crystal	functional	remark	φ_Bn [eV]
TaC (100)/1L GaS junction	ML-r2SCAN+rVV10 with HSE06 band edges	this method failed a lab check	0.30